Estimates for ideal, clean interfaces

Calculations on the titanium monoselenide (10-10)/magnesium antimonate (100) interface with estimated r2SCAN+rVV10 (remark: this method failed a lab check: work of separation) yield a work of separation (WoS) of 2.15 J m-2.